Sr₆ScAl₂O₉F₃ [P2₁, No. 4]
functional: ML-r²SCAN
hole effective mass mp*: 6 m_0

CsSr₄As₃O₁₂ [P31m, No. 157]
functional: ML-HSE06
optical permittivity ε_opt: 2.8

titanium copper antimonide (Ti₅CuSb₂) [I4/mcm, No. 140]
functional: ML-r²SCAN
ΔHf: -0.4 eV per atom

GaSb₀.₀₆₂₅As₀.₉₃₇₅/Al₀.₁₈₇₅Ga₀.₈₁₂₅As₀.₅₆₂₅Sb₀.₄₃₇₅ on a (001) Al₀.₃₁₂₅Ga₀.₆₈₇₅As substrate
functional: ML-HSE06 + SOC
remark: this method failed a lab check
valence band step from Al₀.₁₈₇₅Ga₀.₈₁₂₅As₀.₅₆₂₅Sb₀.₄₃₇₅ to GaAs₀.₉₃₇₅Sb₀.₀₆₂₅: -0.4 eV

Sc₂Tl₇As₇C₃N₆ [Cc, No. 9]
functional: ML-r²SCAN
estimated band gap Eg: 0.7 eV

β-Al₀.₇₅In₀.₅Ga₀.₇₅O₃/β-Ga₁.₂₅Al₀.₇₅O₃ on a (010) β-Al₀.₂₅In₀.₅Ga₁.₂₅O₃ substrate
functional: an ML model of a dielectric-dependent hybrid + SOC
remark: this method failed a lab check
conduction band step from β-Al₀.₇₅In₀.₅Ga₀.₇₅O₃ to β-Al₀.₇₅Ga₁.₂₅O₃: 0.6 eV

hexagonal C(0001) grown on tetragonal PdHg(110)
functional: ML-r2SCAN+rVV10
remark: this method failed a lab check
work of separation: 0.4 J m-2

WO₃(010) (monoclinic tungsten trioxide structure) covered by NiAl(110)
functional: ML-r2SCAN+rVV10 with HSE06 band edges
n-type SBH: -0.1 eV

ZrHf₄TeO₁₃ [P6₃mc, No. 186]
functional: ML-r2SCAN+rVV10
bulk modulus B: 193 GPa

Mn₃Zn₆GaGe₂Au₁₂ [R3m, No. 160]
functional: ML-r²SCAN
Drude plasma energy ħΩ_p: 5.2 eV

TiS₂/1L-GeSe contact
functional: ML-r2SCAN+rVV10
unrelaxed work of separation W_sep: 0.4 J m-2

Ga₀.₁₂₅Al₀.₈₇₅As/CdS on a (001) InP substrate
functional: ML-HSE06 + SOC
remark: this method failed a lab check
valence band step from CdS to Al₀.₈₇₅Ga₀.₁₂₅As: 1.2 eV

AlP₀.₃₁₂₅As₀.₆₈₇₅/AlAs on a (001) In₀.₁₂₅Al₀.₈₇₅Sb substrate
functional: ML-HSE06 + SOC
remark: this method failed a lab check
conduction band step from AlAs₀.₆₈₇₅P₀.₃₁₂₅ to AlAs: 0.2 eV

barium zinc antimonide (BaZnSb) [P6₃/mmc, No. 194]
functional: ML-r2SCAN+rVV10
Drude plasma energy ħΩ_p: 1.0 eV

TiAl(101) on SnO(001) (litharge structure)
functional: ML-r2SCAN+rVV10
remark: this method failed a lab check
work of separation: 1.1 J m-2

amorphous Si80Sc16Y4 oxide
functional: ML-r²SCAN
remark: a learned potential made the glass
energy of formation (E_form): -3.0 eV per atom

Cu(111)/1L-GeS contact
functional: ML-r2SCAN+rVV10
unrelaxed work of separation W_sep: 1.1 J m-2

Pm-3m YZn(100) on Fm-3m Cu(100)
functional: ML-r2SCAN+rVV10
remark: this method failed a lab check
work of separation: 3.0 J m-2

ZnSe₀.₉₃₇₅S₀.₀₆₂₅/MgS on a (001) GaAs substrate
functional: ML-HSE06 + SOC
remark: this method failed a lab check
conduction band step from ZnS₀.₀₆₂₅Se₀.₉₃₇₅ to MgS: 0.6 eV

I4/mmm CsAuCl3(001) on F-43m InP(110)
functional: ML-r2SCAN+rVV10 with HSE06 band edges
valence band step from InP to CsAuCl₃: -0.4 eV

Zn2SiO4 [Pnma], Cl on O's site
functional: ML-r2SCAN with HSE06 band edges
remark: further charges may be stable
transition level ε(0/1+) measured from the VBM: 4.6 eV

Ag3HfF7 [P3m1]
functional: ML-r²SCAN
remark: without LO-TO splitting
top zone-centre optical mode: 565 cm-1

K2Ir3O6(O2) [C2/m]
functional: ML-HSE06
ΔHf: -1.0 eV per atom

aluminum hafnium oxide (Al₂HfO₅) [R3, No. 146]
functional: ML-r2SCAN, quasi-harmonic to first order
mean linear thermal expansion coefficient at 300 K from r2SCAN: 6 ppm/°C

radium chromium selenide (Ra₃Cr₂Se₆) [R3̄c, No. 167], (101̄1) facet
functional: ML-r²SCAN
ionization energy: 4.0 eV

amorphous Si48Ni52 at 2.411 g/cm³
functional: ML-r2SCAN+rVV10
remark: a learned potential made the glass
formation energy relative to the pure elements: -0.1 eV per atom

scandium aluminum indium nitride (Sc₃AlIn₂N₆) [Cmc2₁, No. 36]
functional: ML-HSE06
estimated band gap Eg: 2.8 eV

Li₂Ca₂MnP₁₄H₆ [Cc, No. 9]
functional: ML-HSE06
estimated band gap Eg: 2.1 eV

a-Sr₀.₈Mg₀.₂O/1L-WSe₂ stack
functional: ML-r2SCAN with hybrid band edges
remark: a learned potential made the glass; this method failed a lab check
conduction band offset (Sr₀.₈Mg₀.₂O₁ minus WSe₂): 2.6 eV

K2BaPb2UO9 [P-3c1], temperature: 300
functional: ML-r²SCAN
directionally averaged lattice thermal conductivity κl at 300 K for a monoisotopic composition (Peierls–Boltzmann equation, r2SCAN): 2.6 W m⁻¹ K⁻¹

BaAsSe₃ [P2₁/c, No. 14], iodine-on-selenium substitution (I_Se)
functional: ML-r2SCAN+rVV10 with HSE06 band edges
remark: further charges may be stable
transition level ε(0/1+) measured from the VBM: 1.3 eV

Cs₂BeAlTiO₄(AsO₄) [Pc, No. 7]
functional: ML-HSE06
estimated band gap Eg: 5.9 eV